Formula & Symmetry & Case & Theory & Ionization energy [eV] \\
\hline
Li6GeBr8 & Fm-3m, cubic & (100) facet & ML-DFT (r2SCAN) & 6.13 \\
Ba24HgZr5O36 & P-3, trigonal & (11-20) facet & ML-DFT (r2SCAN) & 3.42 \\
KAgPuSe3 & Cmcm, orthorhombic & (151) facet & ML-r2SCAN+rVV10 & 4.65 \\
AcPuN2Br & P2_1/m, monoclinic & (012) facet & ML-DFT (r2SCAN) & 3.51 \\
GeAs2S4 & P42/m & (100) surface & ML-r2SCAN+rVV10 & 5.90 \\
Ra2BaWO6 & Fm-3m, cubic & (210) facet & ML-DFT (r2SCAN) & 4.12 \\
Li2BeAlSiCN5 & C2, monoclinic & (110) facet & ML-DFT (r2SCAN) & 4.86 \\
Sc2W2O7 & I4_1/a, tetragonal & (101) facet & ML-r2SCAN+U & 4.65 \\
FeRuO4 & P2/c, monoclinic & (110) facet & ML-DFT (r2SCAN) & 6.54 \\
Ba2FeInO5 & Cmc2_1, orthorhombic & (110) facet & ML-r2SCAN+U & 4.13 \\
Cs2HgSe & Fm-3m, cubic & (110) facet & ML-r2SCAN+rVV10 & 3.55 \\
K3Ag(SO4)2 & P-3m1 & (0001) surface & ML-DFT (r2SCAN) & 4.83 \\